A fitted model's guesses for materials that may not exist

ML-r²SCAN with hybrid band edges gives a Ga0.7La0.3O1.29N0.14/4H-SiC stack (remark: a learned potential made the glass; this method failed a lab check) an electron barrier of -0.32 eV. ML-r²SCAN with hybrid band edges predicts that a Ca0.7Sc0.3O1.59N0.18/single-layer MoS2 stack (remark: a learned potential made the glass; this method failed a lab check) has an electron barrier of 3.15 eV. ML-r²SCAN with hybrid band edges predicts that a Sc0.6Zr0.4O1.7/4H-SiC stack (remark: a learned potential made the glass; this method failed a lab check) has an electron barrier of 0.46 eV. ML-r²SCAN with hybrid band edges predicts that a Be0.8Hf0.2O1.2/single-layer WSe2 stack (remark: a learned potential made the glass; this method failed a lab check) has an electron barrier of 2.55 eV. ML-r²SCAN with hybrid band edges gives a Ga0.6Zr0.4O1.7/InAs stack (remark: a learned potential made the glass; this method failed a lab check) an electron barrier of 2.32 eV. ML-r²SCAN with hybrid band edges gives a MgHfO3/4H-SiC stack (remark: a learned potential made the glass; this method failed a lab check) an electron barrier of 0.69 eV. ML-r²SCAN with hybrid band edges gives a Zn0.7Sc0.3O1.15/Si3Ge stack (remark: a learned potential made the glass; this method failed a lab check) an electron barrier of 0.25 eV. ML-r²SCAN with hybrid band edges predicts that a Si0.6B0.4O1.8/single-layer MoS2 stack (remark: a learned potential made the glass; this method failed a lab check) has an electron barrier of 3.51 eV. ML-r²SCAN with hybrid band edges predicts that an Al0.5Ga0.5O0.91N0.39/single-layer MoTe2 stack (remark: a learned potential made the glass; this method failed a lab check) has an electron barrier of 0.41 eV. ML-r²SCAN with hybrid band edges predicts that a Ta0.8Ti0.2O2.06N0.23/single-layer WSe2 stack (remark: a learned potential made the glass; this method failed a lab check) has an electron barrier of 0.02 eV. ML-r²SCAN with hybrid band edges gives amorphous Ga2O3 on SiGe (remark: a learned potential made the glass; this method failed a lab check) an electron barrier of -0.33 eV. ML-r²SCAN with hybrid band edges predicts that amorphous Al0.8B0.2O0.91N0.39 on InP (remark: a learned potential made the glass; this method failed a lab check) has an electron barrier of 2.94 eV.